| formula | symmetry | case | theory | result |
|---|---|---|---|---|
| BeSr4Ge2P4N6 | P422 | at a temperature of 300 K | ML-r2SCAN | isotopically pure lattice thermal conductivity 1.92 W/(m·K) |
| Ca3Ge3O10H2 | P-1 | - | ML-r2SCAN | isotopically pure average lattice thermal conductivity at room temperature (r2SCAN, BTE) 3.8 W/(m·K) |
| Ga2CO | R-3m | at a temperature of 300 K | ML-r2SCAN | isotopically pure lattice thermal conductivity 11.4 W/(m·K) |
| InScO3 | Ibca | temperature: 300 | ML-r2SCAN | isotopically pure average lattice thermal conductivity at room temperature (r2SCAN, BTE) 10.9 W/(m·K) |
| FeSi3 | P42/mnm | at a temperature of 300 K | ML-r2SCAN | isotopically pure lattice thermal conductivity 18.1 W/(m·K) |
| LuAgP2S6 | P-1 | at a temperature of 300 K | ML-r2SCAN | isotopically pure lattice thermal conductivity 0.79 W/(m·K) |
| VSeF3 | P21/c | at a temperature of 300 K | ML-r²SCAN+U | isotopically pure lattice thermal conductivity 1.50 W/(m·K) |
| MgAg2SiS4 | I-42m | at a temperature of 300 K | ML-r2SCAN | isotopically pure lattice thermal conductivity 1.11 W/(m·K) |
| La2O2GeN2 | Im-3m | at a temperature of 300 K | ML-r2SCAN | isotopically pure lattice thermal conductivity 6.1 W/(m·K) |
| Al2CuAgS4 | I-42m | - | ML-r²SCAN+rVV10 | isotopically pure average lattice thermal conductivity at room temperature (r2SCAN, BTE) 3.3 W/(m·K) |
| Al3LaSe6 | P21/m | - | ML-r2SCAN | isotopically pure average lattice thermal conductivity at room temperature (r2SCAN, BTE) 1.36 W/(m·K) |
| NaGe2N3 | Cmc21 | at a temperature of 300 K | ML-r2SCAN | isotopically pure lattice thermal conductivity 33 W/(m·K) |
| AlTlTe2 | Cm | - | ML-r²SCAN+rVV10 | isotopically pure average lattice thermal conductivity at room temperature (r2SCAN, BTE) 0.51 W/(m·K) |
| CuLa3S5 | C2 | at a temperature of 300 K | ML-r2SCAN | isotopically pure lattice thermal conductivity 1.22 W/(m·K) |
| SnThO4 | P21 | - | ML-r2SCAN | isotopically pure average lattice thermal conductivity at room temperature (r2SCAN, BTE) 5.9 W/(m·K) |
| FeAl2Te10Se6 | P-1 | at a temperature of 300 K | ML-r²SCAN+rVV10 | isotopically pure lattice thermal conductivity 0.80 W/(m·K) |
| Sr9As16Te9 | Pmn21 | temperature: 300 | ML-r²SCAN+rVV10 | isotopically pure average lattice thermal conductivity at room temperature (r2SCAN, BTE) 0.61 W/(m·K) |
| InGa2AsSe3 | Pmm2 | at 300 K | ML-r²SCAN+rVV10 | isotopically pure lattice thermal conductivity 5.3 W/(m·K) |
| SnPbSe2 | Pmc21 | - | ML-r²SCAN+rVV10 | isotopically pure average lattice thermal conductivity at room temperature (r2SCAN, BTE) 1.21 W/(m·K) |
| Hg3Ge20Si3 | Pm-3n | temperature: 300 | ML-r2SCAN | isotopically pure average lattice thermal conductivity at room temperature (r2SCAN, BTE) 3.6 W/(m·K) |
| SrF2BiSb | P3m1 | at a temperature of 300 K | ML-r²SCAN+rVV10 | isotopically pure lattice thermal conductivity 1.61 W/(m·K) |
| V16PtMg7O48 | P-1 | at a temperature of 300 K | ML-r2SCAN | isotopically pure lattice thermal conductivity 2.80 W/(m·K) |
| Mg2BaN2 | I4/mcm | at a temperature of 300 K | ML-r2SCAN | isotopically pure lattice thermal conductivity 7.3 W/(m·K) |
| O3-CoO2 | - | at a temperature of 300 K | ML-r²SCAN+U | isotopically pure lattice thermal conductivity 157 W/(m·K) |
| TiNiLa3Se7 | P-1 | at a temperature of 300 K | ML-r²SCAN+rVV10 | isotopically pure lattice thermal conductivity 0.93 W/(m·K) |
| Mg2O2F2 | C2/m | - | ML-r2SCAN | isotopically pure average lattice thermal conductivity at room temperature (r2SCAN, BTE) 20.2 W/(m·K) |
| Tm2SrS4 | Pnma | - | ML-r²SCAN+rVV10 | isotopically pure average lattice thermal conductivity at room temperature (r2SCAN, BTE) 3.20 W/(m·K) |
| TlCrP2S7 | C2 | at 300 K | ML-r2SCAN | isotopically pure lattice thermal conductivity 0.65 W/(m·K) |
| Nb2MnO7 | P21/c | at a temperature of 300 K | ML-r2SCAN | isotopically pure lattice thermal conductivity 4.8 W/(m·K) |
| Ti6Al4Na2RbN13 | P-3m1 | at a temperature of 300 K | ML-r2SCAN | isotopically pure lattice thermal conductivity 12.6 W/(m·K) |
| TaScCa2O6 | P21/c | temperature: 300 | ML-r2SCAN | isotopically pure average lattice thermal conductivity at room temperature (r2SCAN, BTE) 5.1 W/(m·K) |
| Ag2SiAs2 | P1 | - | ML-r²SCAN+rVV10 | isotopically pure average lattice thermal conductivity at room temperature (r2SCAN, BTE) 0.78 W/(m·K) |